Surrogate-model predictions

With ML-r2SCAN+rVV10, we obtain for Pnma TiB(001) on I4/mcm Ir3Si(110) a W$_{sep}$ of 5.9 J m-2.

With ML-r2SCAN+rVV10, we obtain for orthorhombic PdGe(101) grown on orthorhombic PtSi(011) a W$_{sep}$ of 2.2 J m-2.